Approximate values from a learned model for known or invented materials:

Q: What does ML-r2SCAN with HSE06 band edges give for Hf5Ge3 on AlN(0001) (remark: this method failed a lab check)?
A: The n-type SBH is 1.94 eV.

Task: estimate the ML-r2SCAN with HSE06 band edges result for an AuSn contact on N-terminated diamond (111) (remark: this method failed a lab check).
Answer: n-type SBH 0.58 eV

Q: What does ML-r2SCAN with HSE06 band edges give for a ScRh3 contact on AlSb (001) (remark: this method failed a lab check)?
A: The n-type SBH is 0.92 eV.

Q: What does ML-r2SCAN with HSE06 band edges give for a ScSn2 contact on ZnO (000-1) (remark: this method failed a lab check)?
A: The n-type SBH is 0.17 eV.

Task: estimate the ML-r2SCAN with HSE06 band edges result for VNi3 on diamond(111) (remark: this method failed a lab check).
Answer: n-type SBH 4.21 eV

Q: What does ML-r2SCAN with HSE06 band edges give for a NbPt2 contact on ZnO (0001) (remark: this method failed a lab check)?
A: The n-type SBH is -0.67 eV.

Q: What does ML-r2SCAN with HSE06 band edges give for a ScPd contact on β-Ga2O3 (100) (remark: this method failed a lab check)?
A: The n-type SBH is 0.05 eV.

Q: What does ML-r2SCAN with HSE06 band edges give for a Cr3Si contact on ZnO (0001) (remark: this method failed a lab check)?
A: The n-type SBH is -0.36 eV.

Q: What does ML-r2SCAN with HSE06 band edges give for a LaRh2 contact on ZnO (10-10) (remark: this method failed a lab check)?
A: The n-type SBH is -0.24 eV.

Task: estimate the ML-r2SCAN with HSE06 band edges result for a MgIn contact on Si (110) (remark: this method failed a lab check).
Answer: n-type SBH 0.61 eV

Task: estimate the ML-r2SCAN with HSE06 band edges result for an YIr2 contact on SiGe (110) (remark: this method failed a lab check).
Answer: n-type SBH 0.65 eV

Q: What does ML-r2SCAN with HSE06 band edges give for PdPb2 on AlN(0001) (remark: this method failed a lab check)?
A: The n-type SBH is 2.30 eV.

Task: estimate the ML-r2SCAN with HSE06 band edges result for a Ni2Ga3 contact on diamond (100) (remark: this method failed a lab check).
Answer: n-type SBH 4.62 eV

Q: What does ML-r2SCAN with HSE06 band edges give for a RuSb contact on SiGe (100) (remark: this method failed a lab check)?
A: The n-type SBH is 0.74 eV.

Task: estimate the ML-r2SCAN with HSE06 band edges result for a PdCu contact on InP (110) (remark: this method failed a lab check).
Answer: n-type SBH 0.37 eV

Q: What does ML-r2SCAN with HSE06 band edges give for ErZn12 on AlGaAs2(110) (remark: this method failed a lab check; 4f levels left out)?
A: The n-type SBH is 0.85 eV.

Q: What does ML-r2SCAN with HSE06 band edges give for a NbCr2 contact on Si (100) (remark: this method failed a lab check)?
A: The n-type SBH is 0.45 eV.

Task: estimate the ML-r2SCAN with HSE06 band edges result for a TiPdGe contact on GaAs (110) (remark: this method failed a lab check).
Answer: n-type SBH 0.50 eV

Q: What does ML-r2SCAN with HSE06 band edges give for a PdH contact on Si (110), with segregated B (remark: this method failed a lab check)?
A: The n-type SBH is 0.78 eV.

Task: estimate the ML-r2SCAN with HSE06 band edges result for a ScPd contact on InAlP2 (110) (remark: this method failed a lab check).
Answer: n-type SBH 0.88 eV

Q: What does ML-r2SCAN with HSE06 band edges give for a LaPt2 contact on AlGaAs2 (001) (remark: this method failed a lab check)?
A: The n-type SBH is 0.69 eV.

Task: estimate the ML-r2SCAN with HSE06 band edges result for a RuZn3 contact on 4H-SiC (0001) (remark: this method failed a lab check).
Answer: n-type SBH 1.51 eV

Q: What does ML-r2SCAN with HSE06 band edges give for a Be contact on SiGe (100) (remark: this method failed a lab check)?
A: The n-type SBH is 0.66 eV.

Task: estimate the ML-r2SCAN with HSE06 band edges result for NiP on GaN(000-1) (remark: this method failed a lab check).
Answer: n-type SBH 0.32 eV

Q: What does ML-r2SCAN with HSE06 band edges give for a Co2P contact on ZnO (0001) (remark: this method failed a lab check)?
A: The n-type SBH is -0.06 eV.

Q: What does ML-r2SCAN with HSE06 band edges give for ScNiGa2 on AlGaAs2(001) (remark: this method failed a lab check)?
A: The n-type SBH is 0.68 eV.

Q: What does ML-r2SCAN with HSE06 band edges give for ZrCu5 on F-terminated diamond(111) (remark: this method failed a lab check)?
A: The n-type SBH is 0.48 eV.

Task: estimate the ML-r2SCAN with HSE06 band edges result for a PdCoO2 contact on GaP (100) (remark: this method failed a lab check).
Answer: n-type SBH 1.13 eV

Task: estimate the ML-r2SCAN with HSE06 band edges result for a LaCu2 contact on GaN (0001) (remark: this method failed a lab check).
Answer: n-type SBH 0.73 eV

Q: What does ML-r2SCAN with HSE06 band edges give for a Co2Si contact on SiGe (110) (remark: this method failed a lab check)?
A: The n-type SBH is 0.66 eV.

Task: estimate the ML-r2SCAN with HSE06 band edges result for a CrP2 contact on diamond (100) (remark: this method failed a lab check).
Answer: n-type SBH 4.04 eV

Q: What does ML-r2SCAN with HSE06 band edges give for a RhSi contact on 4H-SiC (000-1) (remark: this method failed a lab check)?
A: The n-type SBH is 1.47 eV.